PdGeTe2 (I-42d), (211) surface plane | ML-DFT-r2SCAN | surface energy γ: 0.31 J/m2
C4H4N4O2Cu (P21/c) | ML-r2SCAN+rVV10 | bulk modulus: 24.3 GPa
interface between Ti3Pt and a-ZrO2 | ML-DFT-r2SCAN (remark: a learned potential made the glass) | work of separation W_sep without relaxation: 4.12 J/m2
PdCuEu2NaCsO6 (P1) | ML-DFT-HSE06 | predicted bandgap: 1.66 eV